Estimated by a model fitted to DFT

Cr(110) bonded to NbB(010) (CrB type) by ML-estimated r2SCAN+rVV10 (remark: this method has passed no lab check, and failed one on pairs that react) -> ideal work of separation (W_sep) 4.07 J/m2
film of Ag(111) [Fm-3m] on Sn(100) [I4_1/amd] by ML-estimated r2SCAN+rVV10 -> separation work 1.5 J/m2